Machine-learning estimates, not calculations

polar orthorhombic HfO2, As_O-Mg_Hf pair; ML-HSE06; binding energy of the -3 complex -0.22 eV
zinc-blende SiC, one H atom in place of a host Si atom in the first coordination shell of Cl occupying one C site; estimated HSE06 (remark: shallow levels aren't counted); ε(+1/0) − E_V 1.51 eV